About these data: all values are estimated by a machine-learned model of the named method and are neither calculated nor measured. Some random noise has been added.

The ML-hybrid DFT (HSE06) E_b for neutral defects (positive = bound) for the (Au_Si + Hf_Si) complex in diamond cubic elemental silicon (Fd-3m, #227) is about 1.38 eV.
For a defect pair of W at the Ge position and interstitial Pd (W_Ge–Pdᵢ) in zinc-blende Si₀.₅Ge₀.₅ (compositionally ordered alloy), we find the ML-hybrid DFT (HSE06) binding energy (positive if they attract) (between neutral defects) to be 1.65 eV.
This section concerns Si-I containing interstitial Cu attached to a vacancy whose nearest neighbours include four Al (remark: all defects neutral), whose binding energy of the added interstitial in ML-hybrid DFT (HSE06) is 2.4 eV.
At the ML-hybrid DFT (HSE06) level, the interstitial trapping energy (energy before capture minus energy after, neutral charge states throughout) for diamond cubic Si (Fd-3m) containing interstitial S attached to a monovacancy with four In substituted in its first shell is 4.08 eV.
Result for an extra Nb atom between lattice sites held at a complex of one vacancy and one P on adjoining lattice sites in Ge (germanium), ML-hybrid DFT (HSE06) level, interstitial detachment energy (cost of moving the added interstitial far from the cluster, all species neutral): 3.33 eV.
Checked the ML-hybrid DFT (HSE06) binding energy of the complex (positive if bound) for neutral defects for Li on Si's site next to interstitial Ni in zinc-blende SiGe (F-43m, an ordered alloy) and got 2.1 eV.
Going by ML-hybrid DFT (HSE06), the binding energy (positive if they attract) (between neutral defects) for the Re-Zr pair (Re_Ge–Zr_Si) in zinc-blende SiGe (F-43m, #216, ordered alloy structure) should be 1.5 eV.
Our ML-hybrid DFT (HSE06) estimate of the trap binding energy (last interstitial only, all species neutral, positive if trapped) for the Mg3V complex in Si (silicon) after capturing the Fe interstitial is 2.8 eV.
We consider the Co_i–Be_Ge pair in zinc-blende Si0.5Ge0.5 (ordered alloy phase), for which the ML-hybrid DFT (HSE06) binding energy of the complex for neutral pair from neutral constituents (positive = bound) is 2.10 eV.
Estimated binding energy of the added interstitial for the complex formed when N at an interstitial site joins a vacant site bordered by four Se in substitutional positions in diamond cubic elemental silicon (remark: all defects neutral) (ML-hybrid DFT (HSE06)): 0.05 eV.
If ML-hybrid DFT (HSE06) is used for the Cl_i defect added to the dopant-decorated vacancy BiV in α-germanium, the resulting interstitial detachment energy (cost of moving the added interstitial far from the cluster, all species neutral) is 2.6 eV.
The ML-hybrid DFT (HSE06) data give the binding energy for neutral defects (isolated defects minus complex) for a C–H defect pair (C(i)–H(Ge)) in α-germanium as 3.2 eV.
If you need the Eb (neutral pair from neutral constituents, positive means attraction) for the Ag interstitial next to Mn at a substitutional site (Agᵢ–Mn_Si) in diamond cubic silicon, ML-hybrid DFT (HSE06) gives 2.0 eV.
For a single O interstitial bound to a complex of one vacancy and two Be on adjoining lattice sites in diamond cubic silicon, ML-hybrid DFT (HSE06) gives the sequential binding energy (energy with which the preformed neutral cluster holds one further neutral interstitial) as about 3.2 eV.
Our ML-hybrid DFT (HSE06) estimate of the trap binding energy (last interstitial only, all species neutral, positive if trapped) for the vacancy-centred Te3V cluster in Si (silicon) after capturing interstitial Hf is 1.05 eV.
If ML-hybrid DFT (HSE06) is used for Re on Ge's site next to interstitial N in zinc-blende SiGe (F-43m, an ordered alloy), the resulting binding energy Eb for neutral defects (positive if bound) is 1.9 eV.
We report the ML-hybrid DFT (HSE06) association energy (isolated defects minus complex) for neutral defects for the Cu_Ge–Cr_Si center in zinc-blende Si0.5Ge0.5 (chemically ordered alloy) as 0.78 eV.
